Approximate values: calculated results with some random noise added.

Here the donor level (+/0) above E_v for Hf on Si's site next to N on O's site in α-quartz SiO2 (P3221) is given by approximate r2SCAN meta-GGA as 1.0 eV.
Next is P-3m1 BaMg2Sb2(0001) on Pm-3m ScF3(100), where approximate r2SCAN+rVV10 with HSE06 band edges puts the conduction band step from ScF3 to BaMg2Sb2 at -0.7 eV.
What does approximate HSE06 hybrid DFT give for the highest TS energy among impurity hops of the copper–vacancy pair moving on the cadmium sublattice in cadmium telluride (CdTe) (-3 charge state) (remark: The guest and the vacancy have formal charges of one sign, so they may repel, and be kept together only by the definition)? about 0.75 eV.
In the approximate r2SCAN meta-GGA description of N migration by the vacancy mechanism in Si (Fd-3m, diamond-cubic, on Si's site, paired with a vacancy of Si, charge 0, unpaired electrons: 1) (remark: The program warned of excitonic_instability at the lowest form or on the highest hop, so an electronic state may not be the lowest), the highest TS energy among impurity hops is about 3.00 eV.
In the case of substitutional Mg on Ge or Si sites at the Si0.5Ge0.5/Ge(001) interface (1.55 x 10^14 cm^-2) (remark: the alloy is an ordered stand-in), the energy difference ΔE (Ge site in the bulk-like region of Si0.5Ge0.5 minus main interfacial site) from approximate r2SCAN meta-GGA is 0.47 eV.
